Surrogate-model predictions for possibly hypothetical materials (not first-principles results):

Calculations on Ba3HfRuO7 [I4mm, tetragonal] with ML-DFT (r2SCAN) yield an elastic tensor component C44 of 59 GPa.
Calculations on HoPd2Si2 [I4/mmm] with ML-DFT (r2SCAN) yield an elastic tensor component C44 of 72 GPa.
With ML-r²SCAN and HSE06, we obtain for Tl3ErSe3 [P2_1/m, monoclinic] an elastic tensor component C44 of 15 GPa.
With ML-DFT (r2SCAN), we obtain for EuZn [Cmcm] an elastic tensor component C44 of 16 GPa.
With ML-DFT (r2SCAN), we obtain for Ba2AuGa7 [P4mm, tetragonal] an elastic tensor component C44 of 35 GPa.
With ML-DFT (r2SCAN), we obtain for HfSnO4 [P1] an elastic tensor component C44 of 94 GPa.
Calculations on Y3Rh2Sb3 [C2/m, monoclinic] with ML-DFT (r2SCAN) yield an elastic tensor component C44 of 49 GPa.
With ML-DFT (r2SCAN), we obtain for Ca3Al2SO9 [P-3m1, trigonal] an elastic tensor component C44 of 125 GPa.
With ML-DFT (r2SCAN), we obtain for ScMn3Pd4 [Fmmm, orthorhombic] an elastic tensor component C44 of 78 GPa.
With ML-DFT (r2SCAN), we obtain for La2Ni7Al12 [P-6, hexagonal] an elastic tensor component C44 of 70 GPa.
With ML-DFT (r2SCAN), we obtain for MgSc(CN2)N [R3m, rhombohedral] an elastic tensor component C44 of 18 GPa.
With ML-DFT (r2SCAN), we obtain for Mo3InC [Pm-3m, cubic] an elastic tensor component C44 of 102 GPa.
Calculations on Rh5Pt [P4/mmm] with ML-DFT (r2SCAN) yield an elastic tensor component C44 of 177 GPa.
Calculations on RhCuSb [P4/nmm, tetragonal] with ML-DFT (r2SCAN) yield an elastic tensor component C44 of 35 GPa.
With ML-DFT (r2SCAN), we obtain for CoFeSn [Cmcm, orthorhombic] an elastic tensor component C44 of 55 GPa.
With ML-DFT (r2SCAN), we obtain for MoFeAu6 [P4/mmm, tetragonal] an elastic tensor component C44 of 42 GPa.
Calculations on MgCo6Sn4 [P4/mmm] with ML-DFT (r2SCAN) yield an elastic tensor component C44 of 51 GPa.
Calculations on MgBeGe2As4 [I-4, tetragonal] with ML-r²SCAN+rVV10 and r²SCAN yield an elastic tensor component C44 of 51 GPa.
With ML-DFT (r2SCAN), we obtain for Y3HoSi12Ni [Im-3m] an elastic tensor component C44 of 55 GPa.
With ML-DFT (r2SCAN), we obtain for Ta4NiGa [I422, tetragonal] an elastic tensor component C44 of 124 GPa.
With ML-r²SCAN+rVV10, we obtain for Ta2NbH27C6N12O12 [P212121] an elastic tensor component C44 of 12 GPa.
With ML-r²SCAN+rVV10, we obtain for SnH15C9Cl6O7 [P21] an elastic tensor component C44 of 8 GPa.
Calculations on PdOGe [Pnma, orthorhombic] with ML-DFT (r2SCAN) yield an elastic tensor component C44 of 33 GPa.
With ML-DFT (r2SCAN), we obtain for CoCuSb [P4/nmm, tetragonal] an elastic tensor component C44 of 46 GPa.
Calculations on P4Te3 [R-3m, rhombohedral] with ML-r²SCAN+rVV10 yield an elastic tensor component C44 of 16 GPa.
With ML-r²SCAN+U, we obtain for RbMgNb2O7 [P2_1/c, monoclinic] an elastic tensor component C44 of 24 GPa.
With ML-DFT (r2SCAN), we obtain for HoZr2 [P6/mmm, hexagonal] an elastic tensor component C44 of 43 GPa.
Calculations on KCd3Cu4H3Se2O15 [P-1] with ML-DFT (r2SCAN) yield an elastic tensor component C44 of 29 GPa.
Calculations on Cs3K3ZnCdF10 [R3, rhombohedral] with ML-DFT (r2SCAN) yield an elastic tensor component C44 of 17 GPa.
With ML-DFT (r2SCAN), we obtain for Ta2Fe2Ir3B4 [Fmmm] an elastic tensor component C44 of 139 GPa.
Calculations on SrPtCu4 [P-6m2, hexagonal] with ML-DFT (r2SCAN) yield an elastic tensor component C44 of 46 GPa.
With ML-DFT (r2SCAN), we obtain for Ir3Co4 [R-3m, rhombohedral] an elastic tensor component C44 of 110 GPa.